Ga$_{2}$CaPo$_{4}$ (Fddd), magnesium-for-gallium substitution / ML-r²SCAN with HSE06 band edges (remark: further charges may be stable) / transition level above valence band (0/-1) 0.0 eV
Hf2VN2 (C2/m), neutral N vacancy, N-rich / ML-r2SCAN / formation energy 3.8 eV
Th3As2N2 (R-3m), (10-11) surface, from the bulk band edges / ML-r2SCAN / ionization energy 4.0 eV
beta-silver gallate, nitrogen-for-oxygen substitution / ML-HSE06 (remark: further charges may be stable) / transition level above valence band (+1/0) 0.2 eV
Ti2ZrN3 (P-3m1), (10-12) surface / ML-BEEF-vdW, on RPBE's structures / adsorption energy of O by BEEF-vdW -1.0 eV
Sn$_{0.0625}$Ge$_{0.9375}$/Si$_{0.25}$Ge$_{0.75}$ heterostructure, (001) orientation, at the in-plane lattice constant of Si / ML-HSE06 with spin–orbit coupling (remark: this method failed a lab check) / hole barrier from the first layer into the second 0.4 eV
In$_{2}$FBr (Cm) / ML-r2SCAN / bulk modulus 13 GPa
aluminum containing dissolved oxygen at 800 kelvin / ML-r2SCAN / free energy of segregation to grain boundaries -0.3 eV